Output of a DFT surrogate for materials that may not exist:

Pmmn Cu3Al(001) on R-3m CdCN2(11-20)
functional: ML-r²SCAN+rVV10 with HSE06 band edges
remark: this method failed a lab check
n-type barrier height: 1.86 eV

P63/mmc Mg(0001) on R32 Ga7Te10(01-12)
functional: ML-r²SCAN+rVV10 with HSE06 band edges
remark: this method failed a lab check
n-type barrier height: 0.72 eV

Nb₅Te₄(100) (I4/m)/mercuric fluoride (111) (Fm3̄m) interface
functional: ML-r²SCAN+rVV10 with HSE06 band edges
remark: this method failed a lab check
n-type barrier height: -0.21 eV

I4/mmm ZrAl3(001) on R-3m YOF(0001)
functional: ML-r²SCAN+rVV10 with HSE06 band edges
remark: this method failed a lab check
n-type barrier height: 2.04 eV

SrPd₂(110) (Fd3̄m)/Mg₂NF(101) (I4₁/amd) interface
functional: ML-r²SCAN+rVV10 with HSE06 band edges
remark: this method failed a lab check
n-type barrier height: 1.60 eV

Cmmm Ta5B6(010) on Fm-3m ZrO2(111)
functional: ML-r²SCAN+rVV10 with HSE06 band edges
remark: this method failed a lab check
n-type barrier height: 1.46 eV

carbon(0001) (P6₃/mmc)/zinc sulfide (0001)B (P6₃mc) [4H polytype] interface, coincidence cell 2
functional: ML-r²SCAN+rVV10 with HSE06 band edges
remark: this method failed a lab check
n-type barrier height: 1.08 eV

gold(111) (Fm3̄m)/NaTmS₂(101̄4) (R3̄m) interface
functional: ML-r²SCAN+rVV10 with HSE06 band edges
remark: this method failed a lab check; 4f levels left out
n-type barrier height: 1.33 eV

arsenic(0001) (R3̄m)/sodium telluride (110) (Fm3̄m) interface
functional: ML-r²SCAN+rVV10 with HSE06 band edges
remark: this method failed a lab check
n-type barrier height: 1.41 eV

Hf₂Te(100) (C2/m)/barium tungstate (001) (I4₁/a) interface
functional: ML-r²SCAN+rVV10 with HSE06 band edges
remark: this method failed a lab check
n-type barrier height: 1.05 eV

TiW(100) (Fd3̄m) [bcc (100)]/Ba₂ZnAs₂(010) (Ibam) interface
functional: ML-r²SCAN+rVV10 with HSE06 band edges
remark: this method failed a lab check
n-type barrier height: 0.11 eV

erbium arsenide (100) (Fm3̄m)/AgYTe₂(100) (P4̄2₁m) interface
functional: ML-r²SCAN+rVV10 with HSE06 band edges
remark: this method failed a lab check; 4f levels left out
n-type barrier height: 0.53 eV